Approximate values from a learned model for real and hypothetical materials (not calculations)

Calculations on PbMnInBr<sub>5</sub> (C2/c) with ML-HSE06 yield a high-frequency dielectric constant of 3.96.
Calculations on Ca<sub>3</sub>BiIrO<sub>6</sub> (C2/c) with ML-r2SCAN+U and HSE06 yield a high-frequency dielectric constant of 4.82.
Calculations on ScSb<sub>24</sub>As<sub>7</sub>S<sub>48</sub> (Cm) with ML-r2SCAN and r2SCAN+rVV10 yield a high-frequency dielectric constant of 10.0.
Calculations on BiSeI (Pnma) with ML-HSE06 yield a high-frequency dielectric constant of 9.1.